compound & space group & system & theory & result \\
\hline
Rh2ZnB & Cmcm & (001) surface & ML-DFT-r2SCAN & E$_{ad}$ of H using r²SCAN -0.51 eV \\
Ca$_2$AlSi$_4$Pd$_8$Au & P4$_2$/mnm, No. 136 & (001)-oriented surface & ML-RPBE & O adsorption energy (RPBE) -0.65 eV \\
MgZrNiCu & P-3m1, No. 164 & (10-12)-oriented surface & ML-DFT-r2SCAN & adsorption energy of H$_2$O calculated with the r²SCAN functional -0.91 eV \\
Ag$_2$Al$_5$ & R-3m, No. 166 & (11-20)-oriented surface & ML-BEEF-vdW, on RPBE's structures & BEEF-vdW oxygen adsorption energy E$_{ads}$ -1.66 eV \\
Hf4AlRh2 & Cmcm & (130) surface & ML-RPBE & H adsorption energy (RPBE) -0.97 eV \\
V2GaSn & P63/m & (11-20) surface & ML-DFT-r2SCAN & E$_{ad}$ of O using r²SCAN -1.99 eV \\
LiNbO3 & R3c & (11-20) surface & an ML model of the study of adsorption in HSE06 (starting from r2SCAN's structures) & HSE06 adsorption energy of NH$_3$ -1.07 eV \\
AgCuF$_7$ & P2$_1$/c, No. 14 & (10-1)-oriented surface & an ML model of the study of adsorption in HSE06+D4 (starting from r2SCAN+rVV10's structures) & CO adsorption energy (HSE06+D4) -0.71 eV \\
NbPtSi & Pnma, No. 62 & (101)-oriented surface & ML-DFT-r2SCAN & E$_{ad}$ of C using r²SCAN 1.76 eV \\
La$_7$Mg$_2$N$_8$ & P-3m1, No. 164 & (10-12)-oriented surface & ML-DFT-r2SCAN & adsorption energy of OH calculated with the r²SCAN functional -2.28 eV \\
LiTlMoO4 & Cm & (221) surface & an ML model of the study of adsorption in HSE06 (starting from r2SCAN's structures) & O adsorption energy (HSE06) 3.27 eV \\
Mo2Fe3B2 & Cmmm & (001) surface & ML-DFT-r2SCAN & adsorption energy of CO calculated with the r²SCAN functional -2.29 eV \\
DyRuIn & P-62m, No. 189 & (11-21)-oriented surface & ML-RPBE & C adsorption energy (RPBE) 2.01 eV \\
Cu$_{12}$Hg$_2$Bi$_{12}$Te$_5$Pd$_5$ & Cmcm, No. 63 & (131)-oriented surface & ML-RPBE & ΔE$_{ads}$(OOH) at the RPBE level 3.75 eV \\
CaNiZn & Pnma, No. 62 & (101)-oriented surface & ML-RPBE & O adsorption energy (RPBE) -1.24 eV \\
Mg$_4$CaO$_5$ & I-42m, No. 121 & (102)-oriented surface & ML-RPBE & H adsorption energy (RPBE) 0.90 eV \\
ThFe$_2$Si$_2$ & I4/mmm, No. 139 & (001)-oriented surface & ML-DFT-r2SCAN & adsorption energy of CH$_3$ calculated with the r²SCAN functional 0.23 eV \\
LaCuZn & P-62m & (11-21) surface & an ML model of the study of adsorption in HSE06+D4 (starting from r2SCAN's structures) & adsorption energy of hydrogen from HSE06 with the D4 dispersion correction -0.80 eV \\
NiMn2Hf4 & Imma & (011) surface & ML-RPBE & C adsorption energy (RPBE) 0.69 eV \\
CuTa$_3$Ga$_2$ & Fmm2, No. 42 & (110)-oriented surface & ML-DFT-r2SCAN & E$_{ad}$ of N using r²SCAN -2.32 eV \\
MgCdTi$_2$O$_6$ & R3, No. 146 & (10-11)-oriented surface & an ML model of the study of adsorption in HSE06 (starting from r2SCAN's structures) & N adsorption energy (HSE06) 2.47 eV \\
Ir$_2$Sb$_2$TeS & P2$_1$, No. 4 & (010)-oriented surface & an ML model of the study of adsorption in HSE06+D4 (starting from r2SCAN+rVV10's structures) & adsorption energy of hydrogen from HSE06 with the D4 dispersion correction -0.71 eV \\
C$_{12}$H$_{28}$BrN & I-4, No. 82 & (100)-oriented surface & an ML model of the study of adsorption in HSE06 (starting from r2SCAN's structures) & HSE06 adsorption energy of CO -0.13 eV \\
Zr$_2$AlSi$_3$ & Amm2, No. 38 & (001)-oriented surface & an ML model of the study of adsorption in HSE06+D4 (starting from r2SCAN+rVV10's structures) & CO adsorption energy (HSE06+D4) -1.21 eV \\